Machine-learning estimates, not calculations

According to ML-estimated HSE06, Nb in place of one Ga atom paired with a N_i interstitial in wurtzite GaN has a neutral-state association energy of 2.04 eV. According to estimated HSE06, the nearest-neighbour configuration of K at an interstitial site and Se at a site normally held by Si in diamond cubic Si in Fd-3m has a binding energy (positive if they attract) (Se_Si(+2) + K_i(+1) → Se_Si–K_i(+3)) of -0.67 eV. At the ML-predicted HSE06 level, a complex of a Ga atom at an interstitial site and an extra, interstitial N atom in β-Ga2O3 in C2/m shows a pair binding energy for a Fermi level at the host's own trapped hole's level of -1.83 eV. According to ML-HSE06, Be at an interstitial site immediately neighbouring a single Zr atom replacing Si in alpha-quartz SiO2 has an energy released by the reaction Zr_Si(0) + Be_i(+2) → Zr_Si–Be_i(+2) of 0.39 eV. At the ML-HSE06 level, a complex of O occupying one N site and Zr on the Si sublattice at nearest-neighbour separation in β-Si3N4 shows a binding energy (positive if they attract) (O_N(-1) + Zr_Si(0) → O_N–Zr_Si(-1)) of 1.16 eV. According to ML-estimated HSE06, the Al_Y-Nb_Y complex in cubic Y2O3 in Ia-3 has a binding energy (positive if they attract) (Al_Y(-1) + Nb_Y(0) → Al_Y–Nb_Y(-1)) of 0.39 eV. According to surrogate HSE06, interstitial F next to interstitial Ni in 4H-SiC has a binding energy at E_F = the valence band's top of 0.21 eV. At the ML-predicted HSE06 level, a Mg_La substitution next to an extra, interstitial F atom in A-La2O3 shows a binding energy at E_F = the conduction band's bottom of 0.2 eV. At the estimated HSE06 level, the N_O-Re_In pair in bixbyite In2O3 shows a binding energy (positive if they attract) (Fermi level at mid-gap) of 1.55 eV. At the surrogate HSE06 level, an O atom at an interstitial site beside Ba substituting for Al in α-Al2O3 shows a binding energy of the pair in charge state 0 of 1.42 eV. According to estimated HSE06, a Ti_Zn substitution beside Ca substituting for Zn in wurtzite ZnO has an energy released by the reaction Ca_Zn(0) + Ti_Zn(+1) → Ca_Zn–Ti_Zn(+1) of 0.08 eV. At the estimated HSE06 level, the K_Hf-Sc_Hf pair in monoclinic HfO2 in P21/c shows a neutral binding energy of 1.31 eV. According to surrogate HSE06, an interstitial Cu atom and an extra H atom between lattice sites side by side in rutile SnO2 in P42/mnm has a complex binding energy for total charge +2 of -0.1 eV. At the ML-estimated HSE06 level, the 1NN complex of Na at an interstitial site with W substituting for Mo in bulk 2H-MoS2 shows a binding energy (positive if they attract) (W_Mo(0) + Na_i(+1) → W_Mo–Na_i(+1)) of -0.1 eV. At the estimated HSE06 level, the Ti_Cd-H_i pair in zinc-blende CdTe shows a pair binding energy at total charge +1 of 0.5 eV. At the surrogate HSE06 level, interstitial lithium beside scandium at a zirconium site in monoclinic ZrO2 shows a E_B (neutral) of 4.96 eV. At the ML-predicted HSE06 level, an extra, interstitial Cl atom beside Ge substituting for In in cubic InP in F-43m shows a binding energy (positive if they attract) (Fermi level at mid-gap) of 0.24 eV. At the ML-estimated HSE06 level, the Be_Zr-P_Hf pair in Hf0.5Zr0.5O2 in hafnia's polar orthorhombic form, with Hf and Zr in alternate (001) planes shows a charge-neutral pair binding energy of 4.08 eV. At the estimated HSE06 level, a complex of Be substituting for Ga and a Ni interstitial in zinc-blende GaAs shows a complex binding energy for total charge -1 of 0.21 eV.